Calculated results with some random noise added

Q: What does approximate HSE06 give for La on Hf's site next to Ta on Hf's site in HfO2 [Pca21] (remark: the host may rearrange around La_Hf–Ta_Hf(+2); the host may rearrange around La_Hf(+1))?
A: The binding energy Eb for La_Hf^{+} + Ta_Hf^{+} -> (La_Hf–Ta_Hf)^{2+} (isolated defects minus complex) is -0.19 eV.

Q: What does approximate HSE06 give for La on Al's site next to interstitial Cu in alpha-Al2O3 [R-3c]?
A: The binding energy Eb for neutral defects (isolated defects minus complex) is 0.7 eV.

Q: What does approximate HSE06 give for the lithium–zinc complex (Li_i–Zn_Si) in diamond cubic Si [Fd-3m]?
A: The binding energy Eb for Zn_Si^{2-} + Li_i^{+} -> (Zn_Si–Li_i)^{-} (isolated defects minus complex) is 0.41 eV.

Q: What does approximate HSE06 give for the oxygen–iron complex (O_N–Fe_Ga) in alpha-GaN?
A: The binding energy Eb for Fe_Ga^{-} + O_N^{+} -> (Fe_Ga–O_N)^{0} (isolated defects minus complex) is 0.72 eV.

Task: estimate the approximate HSE06 result for zirconium-site aluminum (Al_Zr) in monoclinic ordered Hf0.5Zr0.5O2 [Pc] (ordered alloy).
Answer: (0/−) thermodynamic transition level below the conduction band edge 4.46 eV

Q: What does approximate HSE06 give for the carbon–sulfur complex (C_i–S_C) in 4H-SiC (remark: S_C–C_i(+2) is lower with its parts further apart)?
A: The (2+/+) thermodynamic transition level above the valence band edge is 0.64 eV.